Estimated by a model fitted to DFT

[surrogate r2SCAN+rVV10] Ru7B3(0001)/PbF2(111) (remark: this method failed a lab check: work of separation): interfacial work of separation = 1.23 J m⁻²
[surrogate r2SCAN+rVV10] NiB(010)/HfSiO4(110) (remark: this method failed a lab check: work of separation): interfacial work of separation = 0.81 J m⁻²
[surrogate r2SCAN+rVV10] PbS(100)/AlN(10-10): interfacial work of separation = 1.11 J m⁻²
[surrogate r2SCAN+rVV10] Pm-3m VRh3(100) on F-43m BN(100) (remark: this method failed a lab check: work of separation): interfacial work of separation = 4.42 J m⁻²
[surrogate r2SCAN+rVV10] Pm-3m MgPd(110) on P63/mmc NiSb(10-10): interfacial work of separation = 1.57 J m⁻²
[surrogate r2SCAN+rVV10] ScSi(001)/Na2PtO2(011) (remark: this method failed a lab check: work of separation): interfacial work of separation = 0.8 J m⁻²
[surrogate r2SCAN+rVV10] WB2(10-12)/PbZrO3(011) (remark: this method failed a lab check: work of separation): interfacial work of separation = 1.62 J m⁻²
[surrogate r2SCAN+rVV10] Cmcm CaAg(001) on I4/mcm BaTe2(112) (remark: this method failed a lab check: work of separation): interfacial work of separation = 1.52 J m⁻²
[surrogate r2SCAN+rVV10] In4Se3(010)/InP(110): interfacial work of separation = 0.5 J m⁻²
[surrogate r2SCAN+rVV10] YCu5(11-21)/TlCl(110) (remark: this method failed a lab check: work of separation): interfacial work of separation = 1.18 J m⁻²
[surrogate r2SCAN+rVV10] Fe(110)/Ti2AlN(0001): interfacial work of separation = 5.12 J m⁻²
[surrogate r2SCAN+rVV10] YCo5(0001)/CuAl(10-1): interfacial work of separation = 3.97 J m⁻²